Values estimated by a neural network for materials that may not exist (not simulated directly)

Compound  Symmetry  Method  Largest gap in the vibrational density of states (VDOS) [cm^-1]
Cr3 V1  I4/mmm, tetragonal  ML-r²SCAN  0
Sr5PtN5  C2/m  ML-r²SCAN+rVV10  144
Ga2 O14 P4 Sr1  P-1, triclinic  ML-r²SCAN+U  187
Co2 O10 S1 Te2  C2/c, monoclinic  ML-r²SCAN  207
P1 Se2 Y3  P-3m1, trigonal  ML-r²SCAN  45
SiPtF6  Ibam  ML-r²SCAN+U  94
Al1 Ca2 O5 Y1  P21/c, monoclinic  ML-r²SCAN  75
F5 Fe1 K2  C2/m, monoclinic  ML-r²SCAN+U  34
Ag1 Ge1 La3 Se7  P63, hexagonal  ML-r²SCAN+rVV10  47
Br1 Ca1 Cl1  Pnma, orthorhombic  ML-r²SCAN+rVV10  6
LaPt5  Cmce  ML-r²SCAN  5
C3 Nb2 Ta1  P-3m1, trigonal  ML-r²SCAN  262